Values estimated by a neural network for possibly hypothetical materials (not calculations)

formula	symmetry	case	functional	remark	result
(120) Pb5Y2S8 surface	P42/m	-	ML-r²SCAN+rVV10	-	surface energy 0.49 J/m2
Ba2SrGe	Cmcm	barium vacancy migration, path: the easiest	ML-r²SCAN on a learned potential's paths	-	migration energy barrier 0.50 eV
orthorhombic ZnGeN2(010)/cubic PbSe(100) junction	-	-	ML-r²SCAN+rVV10 with HSE06 band edges	-	VBO (ZnGeN2 − PbSe) -1.58 eV
(121) Ga2Ag3 surface	P4/m	-	ML-r2SCAN	-	vacuum work function 4.40 eV
CaRu2O4Te	P4/mmm	-	ML-r2SCAN	-	plasma frequency ω_p 3.46 eV
P63/mmc Zn(0001) on Fd-3m ZrMo2(111)	-	-	ML-r²SCAN+rVV10	this method failed a lab check	interface separation energy 3.67 J/m2
AuAl2 on InGaP2(110)	-	-	ML-r2SCAN	-	γ_int 0.79 J/m2
(312) K6Eu3Be2Pd6F32 surface	I422	-	ML-r²SCAN+D4	-	vacuum work function 5.70 eV